Approximate values from a learned model for real and hypothetical materials

When CaB2TiO6 [R3] is calculated with ML-DFT-r2SCAN, the hole mass is 3.6 m_e.
When triclinic ScPS₄ [P1̄] is calculated with ML-r2SCAN+rVV10, without spin-orbit coupling, averaged at 300 K, over all directions, the mean hole mass is 1.82 mₑ.
When cubic Rb₂NaScBr₆ [Fm3̄m] is calculated with ML-r2SCAN+rVV10, the hole mass is 1.62 m_e.
We ran ML-r2SCAN+rVV10 on tetragonal C₁₂H₁₂BBrCdP₈ [P4/n] and found that its hole mass is 5.2 m_e.
When rhombohedral Ca₂SnPF₃ [R3̄m] is calculated with ML-DFT-r2SCAN, the hole mass is 0.55 m_e.
We ran ML-r2SCAN+rVV10 on tetragonal RbSrBiCl₆ [P4̄m2] and found that its hole mass is 3.7 m_e.
We ran ML-r2SCAN+rVV10 on monoclinic Sr₃Ce₂HfP₆ [C2/m] and found that its hole mass is 0.90 m_e.
We ran ML-DFT-r2SCAN on orthorhombic Na₂ZnBr₄ [Pnma] and found that its hole mass is 2.76 m_e.
When monoclinic Na₂FeF₅ [C2/c] is calculated with ML-r2SCAN+U, the hole mass is 25.3 m_e.
We ran ML-r2SCAN+rVV10 on CaY6Si4N12 [Pbca] and found that its hole mass is 2.25 m_e.
When WNb2O6 [Imma] is calculated with ML-r2SCAN+U, the hole mass is 1.40 m_e.
We ran ML-r2SCAN+rVV10 on monoclinic Be₂BrF₃ [Cm] and found that its hole mass is 3.3 m_e.
When Mg4Zn3CdHg8S16 [I-42m] is calculated with ML-r2SCAN+rVV10, the hole mass is 1.10 m_e.
When monoclinic MnC₂O₄ [P2₁/c] is calculated with ML-r2SCAN+U, the hole mass is 9.9 m_e.
When cubic KSrRhF₆ [F4̄3m] is calculated with ML-DFT-r2SCAN, the hole mass is 18.4 m_e.
We ran ML-r2SCAN+rVV10 on monoclinic K₁₄PH₁₈C₂₃O₆ [P2₁] and found that its hole mass is 6.8 m_e.
When triclinic Li₄Al₃Cd₂Ag₃O₁₂ [P1̄] is calculated with ML-DFT-r2SCAN, the hole mass is 3.4 m_e.
We ran ML-DFT-r2SCAN on cubic Li₃(NH₃)₄Cl₃ [I4̄3d] and found that its hole mass is 7.8 m_e.
When trigonal Rb₃CaZn₂F₉ [P3̄m1] is calculated with ML-DFT-r2SCAN, the hole mass is 3.16 m_e.
We ran ML-r2SCAN+rVV10 on triclinic C₁₈H₁₆Br₂ [P1̄] and found that its hole mass is 4.9 m_e.
When monoclinic Cd₈Te₇S [C2/m] is calculated with ML-HSE06 with spin-orbit coupling where it matters, averaged at 300 K, over all directions, the mean hole mass in HSE06 is 0.51 mₑ.
When triclinic C₁₈H₂₀CdN₆O₈ [P1̄] is calculated with ML-r2SCAN+rVV10, the hole mass is 12.5 m_e.
We ran ML-DFT-r2SCAN on NaSr2NTe [P4/mmm] and found that its hole mass is 0.69 m_e.
We ran ML-DFT-r2SCAN on cubic Na₃Mg(CO₃)₂F [Fd3̄] and found that its hole mass is 15.4 m_e.
We ran ML-DFT-r2SCAN on AmVO4 [Fddd] and found that its hole mass is 12.5 m_e.
We ran ML-DFT-r2SCAN on trigonal NpScCd₇Te₃O₂₁ [P3̄1c] and found that its hole mass is 6.5 m_e.
We ran ML-r2SCAN+rVV10 on C13H13ClCuIr2O2 [P-1] and found that its hole mass is 12.4 m_e.
When orthorhombic CsFr₂KV₂O₇ [Fdd2] is calculated with ML-DFT-r2SCAN, the hole mass is 11.3 m_e.
We ran ML-DFT-r2SCAN on rhombohedral Ba₂Sr₄Pa₆Te₄Se₂O₁₅ [R3̄c] and found that its hole mass is 1.02 m_e.
We ran ML-DFT-r2SCAN on triclinic Fr₂RaNb₂O₇ [P1̄] and found that its hole mass is 4.9 m_e.
When tetragonal K₃AgSn₃Se₈ [P4/nbm] is calculated with ML-r2SCAN+rVV10, the hole mass is 1.55 m_e.
We ran ML-DFT-r2SCAN on orthorhombic Rb₂CuVO₄ [Pnma] and found that its hole mass is 12.4 m_e.